formula & space group & theory & ε$_{2}$ at 3 eV excluding the intraband (Drude) term \\
\hline
PdAu2Zn6 & C2/m & ML-r²SCAN & 11 \\
IrNb$_{2}$Pt$_{9}$ & P4/mmm & ML-r²SCAN & 27 \\